Throughout this document, values are a machine-learned model's estimates of what the named functional would produce, not calculations or measurements. Some random noise has been added.

For Na on the Mo sublattice next to the Cd_Mo substitutional defect in 1L MoSe2, ML-HSE gives the neutral binding energy (referenced to the two isolated neutral defects, positive if pairing is favoured) as 1.2 eV.
This section concerns a Cu–Sc defect pair (Cu_i–Sc_B) in zinc blende BAs, whose binding energy (positive if they attract) (between neutral defects) in ML-HSE is about 1.8 eV.
System: the Zn-Al pair (Zn_{i}–Al_{Zn}) in ZnO (zinc monoxide); functional: ML-HSE; association energy (neutral defects, positive means attraction): -0.2 eV.
The interfacial work of separation for a film of Au(001) on baddeleyite-type HfO2(111) with a sheet density of 9.2e14 Al atoms per cm² at the interface (remark: not checked against measurements), according to ML-r²SCAN, is about 1.0 J/m².
The table lists the ML-r²SCAN relaxed film-substrate work of separation for the Rh(111)/BeAl2O4(100) boundary decorated with Zr impurities at 7.3e14 cm⁻² (remark: not checked against measurements) as about 3.05 J/m².
